- Rb₂PtTe₂O₆ (R-3m, No. 166): ML-r2SCAN meta-GGA energy separation to the next conduction band 0.5 eV
- Be₂Mg₂K₂Ge₃O₁₁ (P1, No. 1), T/K = 300: ML-r2SCAN meta-GGA lattice thermal conductivity κL for 100 nm grains 1.8 W m⁻¹ K⁻¹
- Cu₂MgCa₂ (P4/mbm, No. 127): ML-r2SCAN meta-GGA interband part of Im ε(ω) at a photon energy of 1.5 eV 13
- PtBi–β-Ga₂O₃(100) interface: ML-r²SCAN with HSE06 band edges (remark: this method failed a lab check) hole barrier height 3.6 eV
- Sn₄AgFe₃Sr₂ (P-4m2, No. 115): ML-r2SCAN meta-GGA minimum Drude plasma frequency over polarization directions 2.0 eV
- MnCrAg₄ (P4/mmm, No. 123): ML-r2SCAN meta-GGA stiffness matrix element C66 32 GPa
- Ga₂GeTe₄ (I-4, No. 82): ML-r²SCAN+rVV10 and r²SCAN frequency of the strongest IR mode 157 1/cm
- Al₉Zn₃Lu₂ (Cmcm, No. 63): ML-r2SCAN meta-GGA interband part of Im ε(ω) at a photon energy of 2 eV 38